Machine-learning estimates, not calculations

HfO2(110) [Pca2_1] on a Cs2PbCl6(100) [Fm-3m] substrate by estimated r²SCAN+rVV10 → work of separation 0.4 J/m²
ThTe(100) [Pm-3m] on a FeGa3(001) [P4_2/mnm] substrate by estimated r²SCAN+rVV10 (remark: this method failed a lab check: work of separation) → work of separation 3.39 J/m²
AlO2H(100) [Pnma] on a BaTiO3(100) [P4mm] substrate by estimated r²SCAN+rVV10 → work of separation 0.9 J/m²
P63/mmc Pm(0001) on P63mc AlN(10-10) by estimated r²SCAN+rVV10 (remark: this method failed a lab check: work of separation) → work of separation 2.27 J/m²
P-3m1 ZrTe2(0001) on Pnma ZrPtGe(101) by estimated r²SCAN+rVV10 → work of separation 0.99 J/m²
LaH2(110) [Fm-3m] on a ThNiSn(110) [F-43m] substrate by estimated r²SCAN+rVV10 (remark: this method failed a lab check: work of separation) → work of separation 1.35 J/m²
Re(10-10) [P6_3/mmc] on a Ba2Nb5O9(001) [P4/mmm] substrate by estimated r²SCAN+rVV10 → work of separation 1.98 J/m²
W(110) [Im-3m] on a KCl(110) [Fm-3m] substrate by estimated r²SCAN+rVV10 (remark: this method failed a lab check: work of separation) → work of separation 0.47 J/m²
RbYS2(0001) [R-3m] on a Ge2As2Te5(0001) [P-3m1] substrate by estimated r²SCAN+rVV10 → work of separation 0.26 J/m²
PtCoO2(11-20) [R-3m] on an Ag2GeS3(100) [Cmc2_1] substrate by estimated r²SCAN+rVV10 (remark: this method failed a lab check: work of separation) → work of separation 1.08 J/m²
Sr(001)/C40-type TaSi2(11−21) by estimated r²SCAN+rVV10 (remark: this method has passed no lab check, and failed one on pairs that react) → work of separation 1.6 J/m²
CuSe2(101) [Pnnm] on a BP(100) [F-43m] substrate by estimated r²SCAN+rVV10 (remark: this method failed a lab check: work of separation) → work of separation 2.65 J/m²
TiIr3(110) [Pm-3m] on a Co2FeAl(110) [Fm-3m] substrate by estimated r²SCAN+rVV10 → work of separation 5.05 J/m²
OsP2(001) [Pnnm] on a CuSbS2(001) [Pnma] substrate by estimated r²SCAN+rVV10 → work of separation 1.36 J/m²
PdCu3(100) [Pm-3m] on a SrO(100) [Fm-3m] substrate by estimated r²SCAN+rVV10 (remark: this method failed a lab check: work of separation) → work of separation 1.1 J/m²
P6/mmm ZrB2(10-11) on R-3 Te4O9(0001) by estimated r²SCAN+rVV10 (remark: this method failed a lab check: work of separation) → work of separation 2.45 J/m²